Approximate values from a learned model for real and hypothetical materials.

With ML-DFT (r2SCAN), we obtain for an amorphous SiO₂/HfO₂ gate stack with 50% Eu–50% Sn oxide dipole layer (remark: a learned potential made the glass; this method failed a lab check; the HfO2 is largely crystalline) a threshold voltage shift of -0.243 V.
With ML-DFT (r2SCAN), we obtain for Zr₅Sb₃ [I4/mcm] (remark: without LO-TO splitting) a top zone-centre optical mode of 248 cm-1.
Calculations on Mg12Ru6Zn [P4/mmm] with ML-DFT (r2SCAN) yield a predicted Eg of 0.00 eV.
Calculations on the (112̄) surface plane of Pb₂₆NaSe₂₆F [Cm] with ML-DFT (r2SCAN) yield a surface formation energy of 0.26 J/m².
Calculations on the β-AlGaO₃–β-AlIn₀.₂₅Ga₀.₇₅O₃ heterointerface grown on β-Al₀.₅In₀.₂₅Ga₁.₂₅O₃(010) with an ML model of a dielectric-dependent hybrid with spin–orbit coupling (remark: this method failed a lab check) yield a hole barrier from β-AlGaO₃ into β-AlIn₀.₂₅Ga₀.₇₅O₃ of 0.08 eV.
With ML-r²SCAN+rVV10, we obtain for Ba and Si on each other's sites in Ba₄SiP₄ [P4̄3n] (charge: 0) a formation energy of a close antisite pair of 4.58 eV.
With ML-r²SCAN+rVV10 with HSE06 band edges, we obtain for cubic AlP(110) on top of orthorhombic HfGeTe₄(010) a hole barrier from AlP into HfGeTe₄ of -1.14 eV.
With ML-DFT (r2SCAN), we obtain for Ba3Mg4CuPd4 [R3m] a predicted Eg of 0.00 eV.